Estimates, from a fitted model

Columns: ML-estimated highest optical phonon frequency [cm⁻¹]; ML-estimated atomic volume [Å³ per atom]; ML-estimated modulus of elasticity [GPa]; ML-estimated thermal conductivity [W/(cm K)]
NaSn2P2: 327, 23.9, 58, 0.062
Ag2MnIS4: 397, 24.2, 31.8, 0.0068
Ca5PH8N5: 2789, 12.22, 74, 0.030
CoIr2S4 (Fd-3m): 392, 16.70, 140, 0.074
NbSi6: 450, 15.50, 257, 0.25
F: 1108, 15.15, 8.9, 0.023
AlV4Se8: 376, 19.73, 95, 0.020
LuAl3C3: 796, 12.13, 310, 0.11